compound & space group & system & theory & remark & result \\
\hline
amorphous Zr52Mg26Al22 oxide & - & - & ML-r²SCAN+rVV10 & a learned potential made the glass & formation energy E$_f$ -3.42 eV per atom \\
amorphous HfO$_2$ with a La$_3$Si metal gate & - & - & ML-r²SCAN & a learned potential made the glass; this method failed a lab check & eWF 3.26 eV \\
VZn3 on 6H-SiC(000-1) & - & - & ML-r²SCAN with HSE06 band edges & this method failed a lab check & n-type Schottky barrier 1.46 eV \\
Pb$_6$Sn$_2$Ta$_3$PaO$_{18}$ & No. 10 & - & ML-r²SCAN & - & conduction-band effective mass 1.03 mₑ \\
FeNa$_2$KO$_3$(001) surface & No. 62 & from the bulk band edges & ML-HSE & - & ionization energy 3.45 eV \\
AlAgCs$_2$As$_2$(110) surface & No. 84 & - & ML-r²SCAN+rVV10 & - & ionization energy 1.96 eV \\
RaY2O4 & Pnma & (001) surface & ML-r²SCAN+rVV10 & - & ionization energy 4.75 eV \\
GaGeP & No. 156 & temperature: 300 & ML-r²SCAN & - & mean κ$_{lat}$ at 300 K with no phonon–isotope scattering (r2SCAN phonon BTE) 55 W/(m K) \\
amorphous S21As31Sb48 & - & - & ML-r²SCAN+rVV10 & a learned potential made the glass & density 5.22 g/cm³ \\
B dissolved in Rh at 650 K & - & - & ML-r²SCAN & - & free energy change per solute atom on segregation from the bulk to grain boundaries -1.17 eV \\
C$_{12}$H$_{18}$BrNO$_3$(10$\bar{1}$) surface & No. 4 & from the bulk band edges & ML-HSE & - & ionization energy 6.25 eV \\
Nb$_{12}$CsSi$_6$O$_6$(0001) surface & No. 162 & - & ML-r²SCAN & - & work function φ 1.51 eV \\
amorphous ZrO$_2$ with a Ni$_3$Ru metal gate & - & - & ML-r²SCAN & a learned potential made the glass; this method failed a lab check & eWF 4.41 eV \\
Ga$_3$KO$_8$(20$\bar{1}$) surface & No. 12 & from the bulk band edges & ML-r²SCAN+U & - & ionization energy 5.66 eV \\
Sc2Al3In3Se12 & P2221 & - & ML-r²SCANh & without LO-TO splitting & highest optical phonon frequency at Γ 412 cm^-1 \\
amorphous W43Ni17P34Si6 & - & - & ML-r²SCAN & a learned potential made the glass; the modulus is about 15% above a fully relaxed glass's & Young modulus 187 GPa \\
Tl$_2$Mn$_5$Si$_2$Te$_2$Se$_4$ & No. 121 & - & ML-r²SCANh & - & ε(0) 17.5 \\
amorphous Sb56Si13P10Te21 & - & - & ML-r²SCAN+rVV10 & a learned potential made the glass & density 5.45 g/cm³ \\
B$_{21}$Ge$_{8.1}$Si$_{7.7}$O$_{63.2}$ glass & - & - & ML-r²SCAN with HSE06's shift & a learned potential made the glass; this method failed a lab check & predicted Tauc bandgap E$_g$ 6.36 eV \\
Ta$_2$CaNaO$_4$F(0001) surface & No. 188 & from the bulk band edges & ML-r²SCAN & - & ionization energy 2.23 eV \\
ZrThN$_2$Te(012) surface & No. 11 & from the bulk band edges & ML-r²SCAN & - & ionization energy 4.71 eV \\
Hg$_2$K$_4$PoSe & No. 166 & - & ML-r²SCAN+rVV10 & - & predicted E$_{gap}$ 1.64 eV \\
ML GeS supported on In(001) & - & - & ML-r²SCAN+rVV10 & - & work of separation without relaxation 0.46 J m⁻² \\
V$_2$Na$_4$Se$_5$(010) surface & No. 2 & from the bulk band edges & ML-r²SCAN+rVV10 & - & ionization energy 4.02 eV \\
Al$_3$Na$_4$Ge$_3$O$_{12}$Br sodalite & - & - & ML-r²SCAN & without LO-TO splitting & highest optical phonon frequency at Γ 942 cm^-1 \\
FeNaP & No. 58 & - & ML-rev-vdW-DF2 & - & formation energy per atom -0.46 eV per atom \\
Cr2Ag3Ge2SbO14 & P4/mmm & - & ML-r²SCAN & - & formation energy per atom -1.33 eV per atom \\
film of P6$_3$/mmc LaSeF(10$\bar{1}$0) on P3$_1$21 AlPO$_4$(0001) & - & - & ML-r²SCAN+rVV10 & this method failed a lab check & W$_{sep}$ 1.45 J m⁻² \\
CoSrO$_2$Cl & No. 63 & - & ML-r²SCAN+U & - & hole effective mass 6.5 mₑ \\
Co$_4$Ti$_5$Si & No. 123 & - & ML-r²SCAN & - & predicted E$_{gap}$ 0.00 eV \\
WCu$_2$O$_5$(013) surface & No. 62 & - & ML-r²SCAN & - & ΔE_H* (r2SCAN) -0.88 eV \\
GeCdSe$_3$ & No. 12 & selenium-on-cadmium antisite ($\mathrm{Se_{Cd}}$) & ML-HSE & further charges may be stable & charge-state transition level (0/−) referenced to the VBM 1.21 eV \\